Machine-learning estimates, not calculations

ML-predicted HSE06 predicts that interstitial Cu next to interstitial N in HfO2 (space group Pca21) (remark: shallow levels aren't counted) has a (+2/+1) CTL above the VBM of 2.34 eV. ML-HSE06 gives a defect pair of Ag at a substitutional site and Sn at a substitutional site in diamond cubic elemental silicon (remark: shallow levels aren't counted) a (+1/0) CTL above the VBM of 0.2 eV.